ML estimates for materials that may not exist (not first-principles results)

With ML-r²SCAN+rVV10 with HSE06 band edges, we obtain for an antimony telluride (0001)/silver selenate (001) stack a conduction band offset ΔEc (positive if lower in Ag2SeO4) of -0.51 eV.